Surrogate-model predictions

At the ML-predicted r²SCAN+rVV10 level, Pnma Ir2Si(001) on P-31m Ta2N(10-10) shows an ideal work of separation (W_sep) of 4.18 J m⁻².
At the ML-predicted r²SCAN+rVV10 level, HoHg (110)/HfSiO₄ (101) (remark: this method failed a lab check: work of separation) shows an ideal work of separation (W_sep) of 2.2 J m⁻².
According to ML-predicted r²SCAN+rVV10, Fm-3m NiSi2(111) on I41/amd YSi2(101) has an ideal work of separation (W_sep) of 1.96 J m⁻².
At the ML-predicted r²SCAN+rVV10 level, Al₅C₃N (0001)/KMgF₃ (100) shows an ideal work of separation (W_sep) of 0.73 J m⁻².
At the ML-predicted r²SCAN+rVV10 level, Ti₆O (0001)/HfMo₂ (111) shows an ideal work of separation (W_sep) of 5.83 J m⁻².
At the ML-predicted r²SCAN+rVV10 level, Pmmn RuB2(001) on Cmcm SrSn(010) shows an ideal work of separation (W_sep) of 2.48 J m⁻².
At the ML-predicted r²SCAN+rVV10 level, FeSn (10-10)/ZrNi₃ (0001) shows an ideal work of separation (W_sep) of 3.16 J m⁻².
According to ML-predicted r²SCAN+rVV10, I4/mcm Fe2B(101) on P213 PdGa(110) has an ideal work of separation (W_sep) of 3.22 J m⁻².
According to ML-predicted r²SCAN+rVV10, AuSn (10-11)/V₃B₄ (001) has an ideal work of separation (W_sep) of 3.05 J m⁻².
At the ML-predicted r²SCAN+rVV10 level, NiMnSb (110)/BaTe (100) (remark: this method failed a lab check: work of separation) shows an ideal work of separation (W_sep) of 0.71 J m⁻².
According to ML-predicted r²SCAN+rVV10, Pt (100)/TaNi₂ (110) has an ideal work of separation (W_sep) of 5.38 J m⁻².
According to ML-predicted r²SCAN+rVV10, SrHg (110)/ZrB₂ (10-11) has an ideal work of separation (W_sep) of 1.81 J m⁻².
At the ML-predicted r²SCAN+rVV10 level, MoSi₂ (001)/PdHg (101) shows an ideal work of separation (W_sep) of 2.62 J m⁻².
At the ML-predicted r²SCAN+rVV10 level, TaNi₂ (001)/Ti₃SiC₂ (10-12) shows an ideal work of separation (W_sep) of 4.47 J m⁻².
At the ML-predicted r²SCAN+rVV10 level, Imm2 Cu2SnTe3(010) on Pnma PtGe(101) shows an ideal work of separation (W_sep) of 1.07 J m⁻².
At the ML-predicted r²SCAN+rVV10 level, Pnma ZrGe(010) on Pm-3n Nb3Au(110) shows an ideal work of separation (W_sep) of 4.16 J m⁻².
At the ML-predicted r²SCAN+rVV10 level, TaP (103)/LaSn₃ (110) shows an ideal work of separation (W_sep) of 1.56 J m⁻².
At the ML-predicted r²SCAN+rVV10 level, Mo₃Si (100)/RuSi (110) (remark: this method failed a lab check: work of separation) shows an ideal work of separation (W_sep) of 4.54 J m⁻².
According to ML-predicted r²SCAN+rVV10, W(110) on LaInO3(001) (orthorhombic perovskite structure) (remark: this method failed a lab check: a work of adhesion's change between two substrates) has a separation work of 2.75 J m⁻².
At the ML-predicted r²SCAN+rVV10 level, Au (001) in contact with calcium hexaboride-structured LaB₆ (111) (remark: this method has passed no lab check, and failed one on pairs that react) shows a separation work of 1.78 J m⁻².
According to ML-predicted r²SCAN+rVV10, FeRh (110)/AgAlS₂ (110) (remark: this method failed a lab check: work of separation) has an ideal work of separation (W_sep) of 1.56 J m⁻².
At the ML-predicted r²SCAN+rVV10 level, Nb₃Te (111)/YPt₂ (100) shows an ideal work of separation (W_sep) of 3.23 J m⁻².
According to ML-predicted r²SCAN+rVV10, ScPt₃ (100)/cubic ZnS (110) (remark: this method failed a lab check: work of separation) has an ideal work of separation (W_sep) of 1.69 J m⁻².
According to ML-predicted r²SCAN+rVV10, Rb₂S (111)/SrMg₂Bi₂ (10-11) has an ideal work of separation (W_sep) of 0.44 J m⁻².